Mn3Sn2Si (P6/mmm) | ML-r²SCAN | bulk elastic modulus: 82 GPa
BaZn8Al4 (I4/mmm) | ML-r²SCAN | bulk elastic modulus: 72 GPa